ML-r²SCAN gives RbLiZn2O3 [P42/mnm] (at 300 K) a monoisotopic lattice thermal conductivity of 4.1 W m-1 K-1.
ML-r2SCAN+U gives neptunium vanadium oxide (Np2VO5) [C2/c, No. 15] (at 300 K) a monoisotopic lattice thermal conductivity of 4.1 W m-1 K-1.
ML-r²SCAN predicts that Ba2HfZrPb2O10 [Cm] (at 300 K) has a monoisotopic lattice thermal conductivity of 3.18 W m-1 K-1.
ML-r²SCAN predicts that CaSeO3 [Pnma, No. 62] has a directionally averaged lattice thermal conductivity κ_l at 300 K for a monoisotopic composition (Peierls–Boltzmann equation, r2SCAN) of 4.3 W m-1 K-1.
ML-r²SCAN gives sodium gold oxide (Na3AuO3) [C2, No. 5] (at 300 K) a monoisotopic lattice thermal conductivity of 3.9 W m-1 K-1.
ML-r²SCAN predicts that magnesium platinum oxide (MgPtO2) [Pmc21, No. 26] (at 300 K) has a monoisotopic lattice thermal conductivity of 34 W m-1 K-1.
ML-r²SCAN gives barium tin telluride (Ba2SnTe3) [P-3m1, No. 164] (temperature: 300) a directionally averaged lattice thermal conductivity κ_l at 300 K for a monoisotopic composition (Peierls–Boltzmann equation, r2SCAN) of 0.85 W m-1 K-1.
ML-r²SCAN gives Na2ZrB2O6 [R-3m, No. 166] (at 300 K) a monoisotopic lattice thermal conductivity of 2.88 W m-1 K-1.
ML-r²SCAN gives TlAlP2 [R3m] (at 300 K) a monoisotopic lattice thermal conductivity of 16.5 W m-1 K-1.
ML-r2SCAN+U predicts that neodymium molybdenum oxide (Nd2MoO6) [I41/acd, No. 142] (at 300 K) has a monoisotopic lattice thermal conductivity of 3.09 W m-1 K-1.
ML-r2SCAN+rVV10 gives Na3SbTe3 [P213] (temperature: 300) a directionally averaged lattice thermal conductivity κ_l at 300 K for a monoisotopic composition (Peierls–Boltzmann equation, r2SCAN) of 0.39 W m-1 K-1.
ML-r2SCAN+U predicts that CaMn3P3O12 [C2/m, No. 12] (at 300 K) has a monoisotopic lattice thermal conductivity of 2.70 W m-1 K-1.
ML-r²SCAN predicts that Zn2SSe [I-42d, No. 122] has a directionally averaged lattice thermal conductivity κ_l at 300 K for a monoisotopic composition (Peierls–Boltzmann equation, r2SCAN) of 19.1 W m-1 K-1.
ML-r²SCAN predicts that AlAsO4 [I-4, No. 82] has a directionally averaged lattice thermal conductivity κ_l at 300 K for a monoisotopic composition (Peierls–Boltzmann equation, r2SCAN) of 7.6 W m-1 K-1.
ML-r²SCAN predicts that Cu3As3Pb3SeS10 [Pmm2, No. 25] has a directionally averaged lattice thermal conductivity κ_l at 300 K for a monoisotopic composition (Peierls–Boltzmann equation, r2SCAN) of 0.57 W m-1 K-1.
ML-r²SCAN gives Mg3SbAlO3 [P63/mmc, No. 194] (at 300 K) a monoisotopic lattice thermal conductivity of 3.9 W m-1 K-1.
ML-r²SCAN gives BaCa(CO3)2 [P321] (at 300 K) a monoisotopic lattice thermal conductivity of 1.58 W m-1 K-1.
ML-r2SCAN+U predicts that MgMnGeO4 [Pnma] (at 300 K) has a monoisotopic lattice thermal conductivity of 6.1 W m-1 K-1.
ML-r²SCAN gives yttrium copper oxide (Y4CuO7) [Fm-3m, No. 225] (at 300 K) a monoisotopic lattice thermal conductivity of 5.3 W m-1 K-1.
ML-r²SCAN predicts that CuGa4Zn2AlS10 [P21, No. 4] (temperature: 300) has a directionally averaged lattice thermal conductivity κ_l at 300 K for a monoisotopic composition (Peierls–Boltzmann equation, r2SCAN) of 8.4 W m-1 K-1.
ML-r2SCAN+rVV10 predicts that In4SnSe4 [Pa-3] (at 300 K) has a monoisotopic lattice thermal conductivity of 2.62 W m-1 K-1.
ML-r2SCAN+rVV10 predicts that SrGeS2 [C2/m] (at 300 K) has a monoisotopic lattice thermal conductivity of 2.64 W m-1 K-1.
ML-r2SCAN+rVV10 gives SiU2O8 [C2/m, No. 12] (temperature: 300) a directionally averaged lattice thermal conductivity κ_l at 300 K for a monoisotopic composition (Peierls–Boltzmann equation, r2SCAN) of 6.5 W m-1 K-1.
ML-r²SCAN predicts that Ag2MgSnS4 [P-4] (at 300 K) has a monoisotopic lattice thermal conductivity of 0.71 W m-1 K-1.